Estimates, from a fitted model

# ML-estimated direct gap [eV]
La1.9Bi0.1S3: 2.32
YbVSe4: 0.66
YInSiO5: 5.60
P0.99Sn0.01: 1.46
BaHoCuSe3: 2.14
Al1.98Dy0.02O3: 8.18
AlGaS3 (Pna21): 3.95
Ba3Ca2CdSb2As2: 1.30
Ag3TaO4 (C2/c, No. 15): 2.13
AsCsS4Zn: 3.14
GaP0.98Bi0.02: 2.26
Bi2Te1.7Se1.3: 0.21
(CH3NH3)3As2Br9: 3.58
GaS6Tb3 (Cmc2_1, No. 36): 3.02
AsOBr: 3.85
Al1.73Fe0.27S3: 2.17
RbZn6CdSe4Cl7: 3.96
Sr2Se3: 1.96
Ge0.54Sn0.46S: 1.46
La0.56Bi1.44S3: 1.43
AgZn2InS4: 2.51
La2SnS4.9O0.1: 1.73
K2Mo7O22: 2.29
Sr3In2N4: 1.73
PbCSPCl: 3.02
RbCuHfS3: 1.76
K0.49Li0.49MnO2: 2.66
AlCdAs (Pnma, No. 62): 1.38
SrCu3Pt4O12: 1.04
NbAg3S4: 2.91
Sr(AlC)2 (P-3m1, No. 164): 2.49
Cs12Nd2Ag3Bi3Cl30: 3.94